Values estimated by a neural network for real and hypothetical materials (not calculations)

At the ML-HSE06 + SOC level, Si0.40625Ge0.59375/Si0.375Ge0.625 on Si0.75Ge0.25(001) (remark: this method failed a lab check) shows a barrier height for holes going from the first layer to the second layer of -0.03 eV.

According to ML-r²SCAN, Li2HC2N5 [P-3m1] has a static relative permittivity of 6.8.

According to ML-r²SCAN, Mo₂CrScEu₂O₁₁ [P-1] has an elastic shear modulus of 72 GPa.

At the ML-r²SCAN+rVV10 with HSE06 band edges level, Al(111) deposited on Hf-terminated SrHfO₃(010) shows an electron Schottky barrier of 1.73 eV.